According to an ML model of the study of adsorption in HSE06+D4 (starting from r2SCAN's structures), the (10-12) surface of Hf2GeN3 [P-3m1] has an adsorption energy of CH3 by HSE06+D4 of -0.04 eV.
According to ML-r²SCAN, crystalline Ti3TaC4 on amorphous ZrO2 (remark: a learned potential made the glass) has a unrelaxed work of separation of 1.71 J/m².
At the ML-r²SCAN level, a-Al₂O₃ covered by crystalline IrZn, interfacial oxygen 2 nm⁻² (remark: a learned potential made the glass; this method failed a lab check) shows an effective work function of 5.12 eV.
At the ML-r2SCAN+rVV10 level, Cs2TeSe4 [C2] shows a mean linear thermal expansion at 300 K of 26.8 ppm/K.